Estimates, from a fitted model

Columns: ML-estimated refraction index; ML-estimated static permittivity; ML-estimated bulk modulus K [GPa]
Li₃Bi₂Re₃O₁₅ = 2.21 23.0 60
Cs₄SrSO₆ = 1.67 9.6 34.5
LiZnF3 = 1.47 9.4 79
CaTiSe₃ = 3.21 41.0 55
Ag₂WS₆H₄ = 2.34 8.0 18.1
Ni2Cu(VO4)2 = 2.16 8.9 109
BeGeAs₂ = 3.42 11.9 78
MnH₄NCl₃ = 1.66 5.9 18.9
K₁₀SN₂O₄ = 1.80 9.0 22.9
NaSrScB₆O₁₂ = 1.63 7.5 64
Te₀.₉Se₀.₁ = 4.85 40.6 20.3
Y₂Mg₃Al₂Si₅O₁₉ = 1.70 8.3 155
BaNdTaNiO₆ = 2.15 25.5 153
K2Sr2S3O12 = 1.56 8.4 42.1
Li₄Mg₃Ca₃B₄F₂₈ = 1.35 5.9 58
Rb2HgI4 = 1.91 6.8 9.5